Predictions of a model fitted to DFT for possibly hypothetical materials:

[ML-r2SCAN] Mg23Ge5N22 in Pm, monoclinic: estimated band gap = 1.75 eV
[ML-r2SCAN+rVV10] C8H10K2O10 in P2_1/c, monoclinic: estimated band gap = 4.97 eV
[ML-r2SCAN] InZn3Rh2Ca2 in C2/m, monoclinic: estimated band gap = 0.00 eV
[ML-r2SCAN] Cu4MnYP4Se10 in P2_1/c, monoclinic: estimated band gap = 0.78 eV